Estimated by a model fitted to DFT

θ-Al2O3, vacancy of O next to interstitial C by ML-estimated HSE06 → binding energy (Fermi level at the conduction band's bottom) 1.46 eV